| crystal | symmetry | system | functional | remark | result |
|---|---|---|---|---|---|
| Mo3Mg/HfSiO4 interface | - | - | ML-r2SCAN meta-GGA | a learned potential made the glass; this method failed a lab check | effective work function 3.8 eV |
| monoclinic Al2GaInO6 | C2/c | - | ML-r2SCAN, without spin-orbit coupling, over all directions | - | electron band mass 0.4 m0 |
| trigonal Cl6MgNaY | P-31c | (11-22)-oriented surface | ML-r2SCAN+rVV10 | - | surface formation energy 0.3 J m-2 |
| hexagonal Al3PdY10 | P63/mmc | - | ML-r2SCAN meta-GGA | - | predicted energy band gap 0.0 eV |
| SiO2–SrO–Al2O3 glass (60.5 mol% SiO2, 36.9 mol% SrO, 2.6 mol% Al2O3) | - | - | ML-r2SCAN meta-GGA | a learned potential made the glass | energy of formation -3.1 eV per atom |
| La2O3–Y2O3–SiO2 glass (50 mol% La2O3, 31.8 mol% Y2O3, 18.2 mol% SiO2) | - | - | ML-r2SCAN meta-GGA | a learned potential made the glass | energy of formation -3.5 eV per atom |
| tetragonal Ag2GeMgS4 | I-42m | - | ML-HSE06 hybrid DFT | - | predicted energy band gap 2.2 eV |
| rhombohedral Cd2F8Rh | R-3m | - | ML-HSE06 hybrid DFT | - | predicted energy band gap 2.2 eV |
| Cl3Se4 bilayer | - | - | ML-r2SCAN+rVV10 | this method failed a lab check | interlayer separation energy 0.24 J m-2 |
| monoclinic Ga2Mn2O15V4 | Cc | (0 0 1)-oriented surface | ML-r2SCAN+U | - | surface formation energy 0.7 J m-2 |
| Ta2O5-Nb2O5 glass (molar ratio 93:7) | - | - | ML-r2SCAN meta-GGA | a learned potential made the glass | ε_s 20 |
| GeSiS3 | C2/m | - | ML-r2SCAN and r2SCAN+rVV10 | - | electronic dielectric constant 6.1 |
| orthorhombic Be4BiNNi6 | Pccm | - | ML-r2SCAN meta-GGA | - | unscreened plasma frequency 3.5 eV |
| In15Te48Se14S23 glass (at.%) | - | - | ML-r2SCAN+rVV10 | a learned potential made the glass | formation energy E_f -0.1 eV per atom |
| RbSr3Zr4O12 | Im-3m | neutral O vacancy, O-rich | ML-r2SCAN meta-GGA | - | ΔE_f 0.1 eV |
| monoclinic B3Ba5BiO19Se4 | C2 | - | ML-r2SCAN meta-GGA | - | electron band mass 3 m0 |